Rough figures, taken from calculations and perturbed at random

## Si2N2O, F_N + V_N complex in charge state +3, orthorhombic
approximate r2SCAN results
remark: r2SCAN's barrier changed by -0.31 eV from the smaller supercell to the larger, so it may not be converged in the cell's size; The guest and the vacancy have formal charges of one sign, so they may repel, and be kept together only by the definition; At the highest saddle the closed shell isn't the lowest electronic state
kinetic barrier to long-range diffusion (along [0 1 0]): 4.02 eV

## GaP, +2 state of the interstitial Ta atom, zinc-blende, unpaired electrons: 3
approximate r2SCAN results
remark: If the spin changes on the way, to 1 unpaired electrons, the barrier in r2SCAN could be as low as 1.89 eV; If the spin changes on the way, to 1 unpaired electrons, the barrier in HSE06 could be as low as 2.06 eV
migration barrier (in all three dimensions): 1.67 eV

## bulk 2H-WS2, Ca atom at an interstitial site carrying total charge +2
approximate r2SCAN results
remark: r2SCAN's barrier changed by -0.29 eV from the smaller supercell to the larger, so it may not be converged in the cell's size
activation energy for migration (within the (0 0 1) plane): 1.74 eV

## rock-salt TiN, Zr_Ti-V_Ti pair
approximate r2SCAN results
diffusion barrier (in all three dimensions): 4.13 eV

## ZnS (F-43m), interstitial Sb atoms with charge -1, zinc-blende
approximate r2SCAN results
remark: In r2SCAN a form with the displaced host atom further from the guest, or the host further rearranged, lies up to 0.2 eV below the lowest compact form
migration enthalpy (in all three dimensions): 0.19 eV

## BAs (F-43m), interstitial P diffusion, zinc-blende, charge -1
approximate r2SCAN results
migration barrier (in all three dimensions): 1.3 eV

## anatase TiO2, Ge(Ti) diffusing via V(Ti) with charge -4
approximate r2SCAN results
remark: The r2SCAN search in 96 sites also met a path whose top is at only about 2.0 eV
long-range migration barrier (within the (1 0 -1) plane): 1.93 eV

## Si3N4 (P63/m), interstitial Cr atoms in the +1 charge state, β-phase, unpaired electrons: 5
approximate r2SCAN results
energy barrier for diffusion (excluding formation) (along [0 0 1]): 0.19 eV

## ZnTe (F-43m), vanadium migration by the interstitial mechanism, zinc-blende, charge 0, unpaired electrons: 3
approximate HSE results
remark: The search reached its limit of time before it had tried every likely hop, so a lower path is likelier than usual; In r2SCAN, at the highest saddle, a mostly filled level lies 0.31 eV above the host's conduction edge, so with that method's gap the defect may not hold this charge there; If the spin changes on the way, to 5 unpaired electrons, the barrier in r2SCAN could be as low as 0.73 eV; If the spin changes on the way, to 5 unpaired electrons, the barrier in HSE06 could be as low as 0.82 eV
three-dimensional migration energy: 1.15 eV

## Nb (Im-3m), C_i, bcc
approximate r2SCAN results
long-range migration barrier (in all three dimensions): 1.51 eV

## SiC, diffusing H interstitials [-1], 4H
approximate HSE06 results
energy barrier for diffusion (excluding formation) (within the (0 0 1) plane): 2.15 eV

## rhombohedral LaAlO3, Pt interstitial, q = +2
approximate r2SCAN results
diffusion barrier (in all three dimensions): 3.92 eV

## SrTiO3 (I4/mcm), Ru(i) in charge state +1, tetragonal, unpaired electrons: 1
approximate r2SCAN results
remark: The search reached its limit of time before it had tried every likely hop, so a lower path is likelier than usual; The lowest form's or the saddle's largest moves, in the smaller cell and then in HSE06, add up to over 0.8 Å, so HSE06's value is less sure
migration barrier (in all three dimensions): 2.39 eV

## SnO, K_int [+1], tetragonal
approximate r2SCAN results
rate-limiting migration barrier (within the (0 0 1) plane): 0.21 eV

## La2O3 (P-3m1), migration of interstitial As, hexagonal, charge +3
approximate r2SCAN results
remark: The lowest form's or the saddle's largest moves, in the smaller cell and then in HSE06, add up to over 0.8 Å, so HSE06's value is less sure
migration barrier (within the (0 0 1) plane): 1.94 eV

## SiGe, ordered as zinc blende (the real alloy is random), interstitial Au atom carrying total charge +1
approximate HSE06 results
migration enthalpy (in all three dimensions): 0.13 eV

## wurtzite BeO, Ru atom at an interstitial site in charge state +2
approximate r2SCAN results
hopping barrier for long-range diffusion (in all three dimensions): 2.85 eV

## Sc2O3 (Ia-3), interstitial H atoms with charge +1, bixbyite
approximate HSE06 results
migration barrier (in all three dimensions): 0.78 eV

## Al2O3, mobile interstitial La carrying total charge +3, corundum
approximate HSE06 results
remark: r2SCAN's barrier changed by -0.49 eV from the smaller supercell to the larger, so it may not be converged in the cell's size; In r2SCAN a form with the displaced host atom further from the guest, or the host further rearranged, lies up to 0.6 eV below the lowest compact form
activation energy for migration (in all three dimensions): 4.64 eV

## crystalline InGaZnO4, with Ga and Zn ordered in rows, interstitially diffusing Mg in the +2 charge state
approximate r2SCAN results
migration energy (along [0 1 0]): 1.41 eV

## Pt, In substituting Pt and migrating via a Pt vacancy, fcc
approximate r2SCAN results
hopping barrier for long-range diffusion (in all three dimensions): 1.4 eV

## Y2O3 (Ia-3), diffusing As interstitials, q = +3, bixbyite
approximate HSE06 results
energy barrier for diffusion (excluding formation) (in all three dimensions): 1.52 eV

## YOF, In_int in the +1 charge state, rhombohedral
approximate r2SCAN results
migration barrier (within the (0 0 1) plane): 1.73 eV

## silicon, vacancy-mediated C_Si (V_Si partner) carrying total charge 0, unpaired electrons: 2
approximate r2SCAN results
remark: If the spin changes on the way, to 0 unpaired electrons, the barrier in r2SCAN could be as low as 2.46 eV; If the spin changes on the way, to 0 unpaired electrons, the barrier in HSE06 could be as low as 2.37 eV
rate-limiting migration barrier (in all three dimensions): 2.99 eV